Formula & Theory & Remark & Mass density [g/cm³] \\
\hline
amorphous 78.8SnO2-21.2K2O (mol%) & ML-r2SCAN+rVV10 & a learned potential made the glass & 5.2 \\
Ge-Se-Te-Sn glass (29 at.% Se, 25 at.% Te and 8 at.% Sn, balance Ge) & ML-r2SCAN+rVV10 & a learned potential made the glass & 5.2 \\